Neural-network predictions for materials that may not exist (not calculations):

cubic Rb$_2$TlScF$_6$ (Fm-3m) by ML-r2SCAN shifted to the HSE06 gap+SOC → reciprocal dispersive power 42.0
triclinic Rb$_3$BaSrNpO$_6$ (P-1) by ML-r2SCAN shifted to the HSE06 gap → reciprocal dispersive power 35.4
monoclinic K$_3$Mg$_2$NpO$_6$ (C2/m) by ML-r2SCAN shifted to the HSE06 gap → reciprocal dispersive power 36.2
Na2Sc2HfS6 (P21/c) by ML-r2SCAN+rVV10 shifted to the HSE06 gap → reciprocal dispersive power 10.1
triclinic C$_{14}$H$_{12}$BrRuO (P-1) by ML-r2SCAN+rVV10 shifted to the HSE06 gap → reciprocal dispersive power 15.4
Cs6Be3Sn3PtS14 (P-1) by ML-r2SCAN+rVV10 shifted to the HSE06 gap → reciprocal dispersive power 12.1
monoclinic AgCrHfO$_4$ (C2/m) by ML-r2SCAN+U shifted to the HSE06 gap → reciprocal dispersive power 24.5
rhombohedral K$_2$TlRh$_3$F$_{12}$ (R-3m) by ML-r2SCAN shifted to the HSE06 gap → reciprocal dispersive power 14.2
rhombohedral YbLuO$_3$ (R-3c) by ML-r2SCAN shifted to the HSE06 gap → reciprocal dispersive power 58.9
monoclinic Na$_4$Ti$_4$Si$_3$NiO$_{17}$ (P2$_1$) by ML-r2SCAN shifted to the HSE06 gap → reciprocal dispersive power 29.6
triclinic NbAlBiO$_5$ (P-1) by ML-r2SCAN shifted to the HSE06 gap → reciprocal dispersive power 10.1
P16H14N4O (P21) by ML-r2SCAN+rVV10 shifted to the HSE06 gap → reciprocal dispersive power 12.7
tetragonal CsTlZnF$_6$ (P4$_2$nm) by ML-r2SCAN shifted to the HSE06 gap → reciprocal dispersive power 46.5
orthorhombic LiBaLaO$_3$ (Pnma) by ML-r2SCAN shifted to the HSE06 gap → reciprocal dispersive power 36.2
orthorhombic Cd$_9$O$_2$S$_7$ (Fdd2) by ML-r2SCAN shifted to the HSE06 gap+SOC → reciprocal dispersive power 10.0
orthorhombic Ga(NH$_3$)F$_3$ (P2$_1$2$_1$2$_1$) by ML-r2SCAN+rVV10 shifted to the HSE06 gap → reciprocal dispersive power 96
UMg3Na2S6 (C2/m, #12) by ML-r2SCAN shifted to the HSE06 gap → reciprocal dispersive power 20.0
orthorhombic GeGaF$_3$ (Fddd) by ML-r2SCAN+rVV10 shifted to the HSE06 gap → reciprocal dispersive power 14.6
La2Hf2O5Se2 (I4/mmm) by ML-r2SCAN shifted to the HSE06 gap → reciprocal dispersive power 18.3
monoclinic FeMnGa$_2$O$_6$ (P2$_1$/c) by ML-r2SCAN+U shifted to the HSE06 gap → reciprocal dispersive power 14.1
monoclinic C$_{16}$H$_{14}$CdN$_4$O$_2$Se$_2$ (P2$_1$/c) by ML-r2SCAN+rVV10 shifted to the HSE06 gap → reciprocal dispersive power 17.7
tetragonal Cs$_2$CaBrCl$_3$ (I4mm) by ML-r2SCAN+rVV10 shifted to the HSE06 gap → reciprocal dispersive power 43.6
monoclinic C$_7$H$_8$AtN$_3$O$_4$ (Cc) by ML-r2SCAN+rVV10 shifted to the HSE06 gap → reciprocal dispersive power 13.5
rhombohedral CsNa$_2$BiCl$_6$ (R3) by ML-r2SCAN shifted to the HSE06 gap+SOC → reciprocal dispersive power 17.3
triclinic C$_{13}$H$_9$ClCr$_2$N$_4$ (P-1) by ML-r2SCAN+rVV10 shifted to the HSE06 gap → reciprocal dispersive power 11.2
trigonal KTlCaCl$_6$ (P-31c) by ML-r2SCAN+rVV10 shifted to the HSE06 gap → reciprocal dispersive power 22.5
hexagonal K$_6$ZnO$_4$ (P6$_3$mc) by ML-r2SCAN shifted to the HSE06 gap → reciprocal dispersive power 14.6
monoclinic Rb$_3$LaY$_2$O$_6$ (C2/m) by ML-r2SCAN+rVV10 shifted to the HSE06 gap → reciprocal dispersive power 38.7
SiS3O2F8 (R3) by ML-r2SCAN+rVV10 shifted to the HSE06 gap → reciprocal dispersive power 19.8
triclinic C$_{14}$H$_{14}$CdBr$_2$N$_2$O (P-1) by ML-r2SCAN+rVV10 shifted to the HSE06 gap → reciprocal dispersive power 14.4
triclinic Mn$_9$H$_{11}$ClO$_4$ (P-1) by ML-r2SCAN+rVV10 shifted to the HSE06 gap → reciprocal dispersive power 14.2
tetragonal C$_{20}$H$_{20}$AgF$_6$N$_4$Sb (I-4) by ML-r2SCAN+rVV10 shifted to the HSE06 gap → reciprocal dispersive power 29.1